{"formula": "SmMgSbSnO₆", "sg": "Pc, #7", "xc": "ML-r2SCAN+U and HSE06", "maximum longitudinal piezoelectric stress coefficient [C m⁻²]": 1.16}
{"formula": "Te₃PPb₂S₁₂", "sg": "Cm, #8", "xc": "ML-r2SCAN+rVV10 and r2SCAN", "maximum longitudinal piezoelectric stress coefficient [C m⁻²]": 0.77}
{"formula": "NaB₃O₅", "sg": "P2₁2₁2₁, #19", "xc": "ML-r²SCAN", "maximum longitudinal piezoelectric stress coefficient [C m⁻²]": 0.19}
{"formula": "Sr7Br12Cl2", "sg": "P-6", "xc": "ML-r²SCAN", "maximum longitudinal piezoelectric stress coefficient [C m⁻²]": 0.15}
{"formula": "Sc2Te5", "sg": "Cc", "xc": "ML-r2SCAN+rVV10 and r2SCAN", "maximum longitudinal piezoelectric stress coefficient [C m⁻²]": 1.48}
{"formula": "C2O3", "sg": "P3121", "xc": "ML-r²SCAN", "maximum longitudinal piezoelectric stress coefficient [C m⁻²]": 0.07}
{"formula": "RaAg₂GeSeS₃", "sg": "P1, #1", "xc": "ML-r2SCAN+rVV10 and r2SCAN", "maximum longitudinal piezoelectric stress coefficient [C m⁻²]": 0.22}
{"formula": "Sn₂Se₃S", "sg": "Pm, #6", "xc": "ML-r2SCAN+rVV10 and r2SCAN", "maximum longitudinal piezoelectric stress coefficient [C m⁻²]": 0.07}
{"formula": "CdIn4P4S", "sg": "R3m", "xc": "ML-r²SCAN", "maximum longitudinal piezoelectric stress coefficient [C m⁻²]": 0.09}
{"formula": "silver chromium hafnium sulfide (AgCrHfS₄)", "sg": "Cm, #8", "xc": "ML-r2SCAN and PBEsol+U", "maximum longitudinal piezoelectric stress coefficient [C m⁻²]": 0.56}
{"formula": "silver lanthanum telluride (AgLaTe₂)", "sg": "R3m, #160", "xc": "ML-r2SCAN+rVV10 and r2SCAN", "maximum longitudinal piezoelectric stress coefficient [C m⁻²]": 0.28}
{"formula": "strontium zinc antimonide (Sr₂ZnSb₂)", "sg": "Cmc2₁, #36", "xc": "ML-r2SCAN+rVV10 and r2SCAN", "maximum longitudinal piezoelectric stress coefficient [C m⁻²]": 1.16}
{"formula": "rubidium titanium fluoride (Rb₂TiF₆)", "sg": "P321, #150", "xc": "ML-r²SCAN", "maximum longitudinal piezoelectric stress coefficient [C m⁻²]": 0.03}
{"formula": "Zn₂OSe", "sg": "Cm, #8", "xc": "ML-r2SCAN+rVV10 and r2SCAN", "maximum longitudinal piezoelectric stress coefficient [C m⁻²]": 0.47}
{"formula": "calcium tin molybdenum sulfide (CaSn₃Mo₄S₁₆)", "sg": "P2₁2₁2₁, #19", "xc": "ML-r2SCAN+U and HSE06", "maximum longitudinal piezoelectric stress coefficient [C m⁻²]": 0.04}
{"formula": "Pb₃Se₂O₈", "sg": "C2, #5", "xc": "ML-r²SCAN", "maximum longitudinal piezoelectric stress coefficient [C m⁻²]": 1.55}
{"formula": "Ca2Zn6SbPO13", "sg": "Pna21", "xc": "ML-r²SCAN", "maximum longitudinal piezoelectric stress coefficient [C m⁻²]": 0.67}
{"formula": "CdCu₂Ge₂S₆", "sg": "I-42m, #121", "xc": "ML-r²SCAN", "maximum longitudinal piezoelectric stress coefficient [C m⁻²]": 0.21}
{"formula": "gallium tungsten bismuth oxide (GaWBiO₆)", "sg": "Pc, #7", "xc": "ML-r2SCAN+U and HSE06", "maximum longitudinal piezoelectric stress coefficient [C m⁻²]": 2.44}
{"formula": "Cd₃ScSbO₇", "sg": "I4mm, #107", "xc": "ML-r2SCAN+U and HSE06", "maximum longitudinal piezoelectric stress coefficient [C m⁻²]": 1.28}
{"formula": "CuPb(SO₄)₃", "sg": "R3c, #161", "xc": "ML-r²SCAN", "maximum longitudinal piezoelectric stress coefficient [C m⁻²]": 0.17}
{"formula": "MgCaO2", "sg": "Pmc21", "xc": "ML-r²SCAN", "maximum longitudinal piezoelectric stress coefficient [C m⁻²]": 2.07}
{"formula": "Cu6Zn3As4Se12", "sg": "R3", "xc": "ML-r²SCAN", "maximum longitudinal piezoelectric stress coefficient [C m⁻²]": 0.09}
{"formula": "magnesium zinc oxide (MgZn₃O₄)", "sg": "P-43m, #215", "xc": "ML-r²SCAN", "maximum longitudinal piezoelectric stress coefficient [C m⁻²]": 0.92}
{"formula": "Mg₁₅ZnPbS₃O₃₀", "sg": "R3c, #161", "xc": "ML-r²SCAN", "maximum longitudinal piezoelectric stress coefficient [C m⁻²]": 0.63}
{"formula": "AgC2O5", "sg": "Cmc21", "xc": "ML-r2SCAN+U and HSE06", "maximum longitudinal piezoelectric stress coefficient [C m⁻²]": 0.27}
{"formula": "Sr₃LaMnCrO₈", "sg": "Amm2, #38", "xc": "ML-r2SCAN+U and HSE06", "maximum longitudinal piezoelectric stress coefficient [C m⁻²]": 0.31}
{"formula": "Ba₄Nb₂SeO₁₂", "sg": "R3m, #160", "xc": "ML-r²SCAN", "maximum longitudinal piezoelectric stress coefficient [C m⁻²]": 2.05}
{"formula": "AgAlGeSe4", "sg": "I-4", "xc": "ML-r²SCAN", "maximum longitudinal piezoelectric stress coefficient [C m⁻²]": 0.15}
{"formula": "Sr4Mo2RuO12", "sg": "R3m", "xc": "ML-r²SCAN", "maximum longitudinal piezoelectric stress coefficient [C m⁻²]": 1.21}
{"formula": "Cs₁₀MoAs₁₄O₂S₂I₂", "sg": "P1, #1", "xc": "ML-r²SCAN", "maximum longitudinal piezoelectric stress coefficient [C m⁻²]": 0.15}
{"formula": "LaCeMnSnO₆", "sg": "R3, #146", "xc": "ML-r2SCAN+U and HSE06", "maximum longitudinal piezoelectric stress coefficient [C m⁻²]": 0.84}